amorphous germanium-antimony-selenium (12 at.% Ge, 11 at.% Sb and 77 at.% Se)
functional: ML-r2SCAN+D3
remark: a learned potential made the glass
E_form: -0.08 eV per atom

NaCuMnTe2 [P3m1], Cu vacancy
functional: ML-r2SCAN with HSE06 band edges
remark: further charges may be stable
trap level Et − Ev (-/0): 0.08 eV

Ca3Si6O12N2 [P-3]
functional: ML-r²SCAN
αV/3 at 300 K: 7.7 10⁻⁶/K

orthorhombic PtCu [#51], (100) surface plane
functional: ML-r²SCAN
H adsorption energy (r2SCAN): -0.63 eV

Ba2Cu2AlF11 [P32], (20-21) surface
functional: ML-r²SCAN
ionization potential: 6.87 eV

rhombohedral YOF(0001) grown on hexagonal ZnO(0001)B, coincidence cell 2
functional: ML-r2SCAN+rVV10 with HSE06 band edges
valence-band edge of the film above that of the substrate: -0.52 eV

Sm2CuMnO6 [P21/c]
functional: ML-HSE
formation energy: -2.54 eV per atom

tetragonal ZrScP [#139]
functional: ML-r²SCAN
G-modulus: 71 GPa

orthorhombic K₂S₃(110) with a cubic LaMg₂(111) overlayer
functional: ML-r2SCAN+rVV10
remark: this method failed a lab check
work of separation (WoS): 2.25 J/m²

Si(111)/MgRh interface, with B segregation
functional: ML-r2SCAN with HSE06 band edges
remark: this method failed a lab check
n-type barrier height: 0.67 eV

rhombohedral CaCuTi(PO₄)₃ [#161]
functional: ML-HSE
estimated energy gap: 2.51 eV

Pt9Ba [P-62m]
functional: ML-GGA-PBEsol
G-modulus: 58 GPa

monoclinic Zn₂ZrGeN₄ [#6], (011) surface plane, from the bulk band edges
functional: ML-r²SCAN
ionization potential: 4.86 eV

Ba2Ni3Be [P63/mmc], (10-13) surface
functional: ML-r²SCAN
surface energy σ: 0.48 J/m²

amorphous AlBO₃/monolayer MoS₂ interface
functional: ML-r2SCAN with hybrid band edges
remark: a learned potential made the glass; this method failed a lab check
conduction-band edge of the insulator above that of the semiconductor: 2.81 eV

cubic ordered ZnSe₀.₇₅Te₀.₂₅ [#215]
functional: ML-r²SCAN
αV/3 at 300 K: 8.2 10⁻⁶/K